Values estimated by a neural network for known or invented materials (not calculations).

| compound | functional | work of separation without relaxation [J/m²] |
|---|---|---|
| Y(0001) contact to single-layer ZrSe2 | ML-r²SCAN+rVV10 | 2.4 |
| monolayer h-BN on PtTe2 | ML-r²SCAN+rVV10 | 0.3 |